Estimates, from a fitted model

Columns: ML-estimated enthalpy of formation [eV/atom]; ML-estimated Debye θ [kelvins]
Co₁₂As₅ -0.17 340
RbLiPBr₅ -1.16 140
SiSb₃ 0.01 210
HfPd2 -0.82 230
KNbTe₃ -0.69 150
Mg₅Pb₃ -0.14 220
IrAs -0.33 290
Ca3Sn2H14 -0.16 360